ML-DFT (r2SCAN) predicts that Os3Ti on amorphous SiO2 (remark: a learned potential made the glass; this method failed a lab check) has an effective gate work function φm,eff of 4.24 eV.
ML-DFT (r2SCAN) gives Cu2O2Sr (20-3) (space group C2/m) a surface formation energy of 0.60 J/m^2.
ML-r2SCAN and r2SCAN+rVV10 gives STe2Y2 (space group Cmcm) a static εr of 18.5.
ML-DFT (r2SCAN) predicts that amorphous Al47Sr36Si17 oxide (remark: a learned potential made the glass) has a predicted band gap (tail states included) of 4.01 eV.
ML-DFT (r2SCAN) gives a v_Pd⁰ center in Pd2RhTa (space group Pmmn) (under palladium-rich conditions) a defect formation energy of 2.02 eV.
ML-r2SCAN+rVV10 with HSE06 band edges predicts that the hafnium(0001)/ML titanium trisulfide contact (remark: this method failed a lab check) has an n-type barrier height of -0.02 eV.
ML-DFT (r2SCAN) predicts that AgAlMg2Se4 (space group I-42m) (300 K) has a lattice thermal conductivity without isotope scattering of 2.72 W/m-K.
ML-hybrid DFT (HSE06) gives C12H14O16Zn3 (100) (space group P-1) (from the bulk band edges) an IP of 7.85 eV.
ML-DFT (r2SCAN) predicts that AgMoO8TeV (space group P-1) has an electron effective mass m* of 4.7 m_e.
ML-HSE06+SOC gives the junction between indium phosphide and Al0.875Ga0.125As0.75Sb0.25, pseudomorphic on InP(001) (remark: this method failed a lab check) an Ec(Al0.875Ga0.125As0.75Sb0.25) - Ec(InP) of 0.48 eV.
ML-r2SCAN+rVV10 with HSE06 band edges gives the titanium aluminide (101)/lithium tantalate (10−10) interface an n-type barrier height of 0.77 eV.
ML-hybrid DFT (HSE06) gives Ag3S2Te2V (010) (space group Cmm2) (from the bulk band edges) an IP of 5.12 eV.
ML-r2SCAN+rVV10 gives C16Br10S2 (space group P-1) an electron effective mass m* of 2.17 m_e.
ML-HSE06 on a learned potential's paths predicts that K migration by the vacancy mechanism in KUO2(VO3)3 (space group C2/c) (charge: 1, path: the easiest) has a diffusion energy barrier of 1.26 eV.
ML-DFT (r2SCAN) gives Er2Sc3Al (space group R-3m) a Drude plasma energy ħΩ_p of 2.40 eV.
ML-DFT (r2SCAN) gives K3SiTe3 (11-1) (space group C2/m) a surface formation energy of 0.21 J/m^2.